Neither calculated nor measured, every value below is a machine-learned model's estimate of what the named method would find. Some random noise has been added.

For an interstitial Li atom at the Si(001) face beneath a layer of amorphous Al0.6Nd0.4O1.5 (remark: an idealized interface; a learned potential made the glass), the segregation energy at the ML-estimated r2SCAN level of theory is -1.64 eV.
The ML-estimated r2SCAN result for the energy of segregation (dopant at the optimal interface site minus dopant in the semiconductor) of PdSi on SiGe(110) with the Cu_i defect at the interface (remark: an idealized interface) is -2.13 eV.
The ML-estimated r2SCAN number for the bulk-to-interface transfer energy (dopant energy at the best interface site minus that in the semiconductor) of an extra S atom between lattice sites at the Si(001) face beneath a layer of Hf2Cu (relaxed from COD 1524980) (remark: an idealized interface) is -1.91 eV.
For the best-site segregation energy (interface minus semiconductor interior) for interstitial Ti at the TaRu/Si(111) interface (remark: an idealized interface), the ML-estimated r2SCAN value is about -2.36 eV.
For the Se-on-Si substitution at the interface that Si(110) forms with CuAl (relaxed from COD 9017528) (remark: an idealized interface), ML-estimated r2SCAN gives the dopant segregation energy as -2.1 eV.
